Estimates, from a fitted model

For each compound: ML-estimated Young's modulus E [gigapascals]; ML-estimated thermal conductivity [W/mK]
I2O7: 58 5.6
Eu3BaGe2: 46.0 1.05
NbNaSiO5: 140 2.73
Fe2Pr: 78 8.7
Nb2.53Rh10.47: 355 43.0
Ti0.76Ta0.24C (#225): 497 38.8
Ir2Hf: 333 11.6
dichromium carbide (Cr2C): 334 10.1
YTe4: 51 18.6
EuCo1.8Mn0.2P2: 142 10.0
Ba0.22Sr0.78MoO4: 82 3.09
Fe3.24Ge0.76N0.86: 182 6.9
Al0.8Pt0.632Co5.688W0.88: 287 15.7
Ti1.07Co1.93: 201 13.5
PbTe0.2Se0.8: 65 1.33
Mo1.854Ni0.206S3: 121 3.95